{"formula": "amorphous Hf82Ta18 oxide", "xc": "ML-r2SCAN+rVV10", "remark": "a learned potential made the glass", "density [g/cm³]": 9.26}
{"formula": "amorphous (SiO₂)₀.₅₀₃(P₂O₅)₀.₁₄₃(SnO₂)₀.₁₈₃(ZnO)₀.₁₇₁", "xc": "ML-r2SCAN+rVV10", "remark": "a learned potential made the glass", "density [g/cm³]": 3.24}
{"formula": "amorphous Fe₄₆Co₁₅B₃₉", "xc": "ML-r²SCAN", "remark": "a learned potential made the glass", "density [g/cm³]": 7.14}
{"formula": "amorphous Al36La33Sc31 oxide", "xc": "ML-r2SCAN+rVV10", "remark": "a learned potential made the glass", "density [g/cm³]": 4.63}
{"formula": "amorphous Ga₉Sb₃S₈₈", "xc": "ML-r2SCAN+rVV10", "remark": "a learned potential made the glass", "density [g/cm³]": 2.39}
{"formula": "amorphous (ZrO₂)₀.₄₇₇(ZnO)₀.₃₆₃(WO₃)₀.₁₂₄(Ta₂O₅)₀.₀₃₆", "xc": "ML-r2SCAN+rVV10", "remark": "a learned potential made the glass", "density [g/cm³]": 6.03}
{"formula": "amorphous Hf45Al35Ta20 oxide", "xc": "ML-r2SCAN+rVV10", "remark": "a learned potential made the glass", "density [g/cm³]": 7.44}
{"formula": "amorphous (SiO₂)₀.₆₈(PbO)₀.₃₂", "xc": "ML-r2SCAN+rVV10", "remark": "a learned potential made the glass", "density [g/cm³]": 4.41}
{"formula": "amorphous (La₂O₃)₀.₃₄₂(SiO₂)₀.₃₈₉(TiO₂)₀.₂₆₈", "xc": "ML-r2SCAN+rVV10", "remark": "a learned potential made the glass", "density [g/cm³]": 4.94}
{"formula": "amorphous (La₂O₃)₀.₆₅₃(HfO₂)₀.₃₄₇", "xc": "ML-r2SCAN+rVV10", "remark": "a learned potential made the glass", "density [g/cm³]": 6.86}
{"formula": "amorphous Fe76B14P10", "xc": "ML-r²SCAN", "remark": "a learned potential made the glass", "density [g/cm³]": 7.14}
{"formula": "amorphous Si₃₅Se₄₇S₁₈", "xc": "ML-r2SCAN+rVV10", "remark": "a learned potential made the glass", "density [g/cm³]": 2.87}
{"formula": "amorphous (HfO₂)₀.₇₂₆(La₂O₃)₀.₁₉₁(Ta₂O₅)₀.₀₈₃", "xc": "ML-r2SCAN+rVV10", "remark": "a learned potential made the glass", "density [g/cm³]": 8.25}
{"formula": "amorphous W60Zr26Si11La3 oxide", "xc": "ML-r2SCAN+rVV10", "remark": "a learned potential made the glass", "density [g/cm³]": 5.17}
{"formula": "amorphous Mo56Cu44", "xc": "ML-r²SCAN", "remark": "a learned potential made the glass", "density [g/cm³]": 9.64}
{"formula": "amorphous (SiO₂)₀.₅₄₃(SrO)₀.₃₉₄(In₂O₃)₀.₀₆₄", "xc": "ML-r2SCAN+rVV10", "remark": "a learned potential made the glass", "density [g/cm³]": 3.78}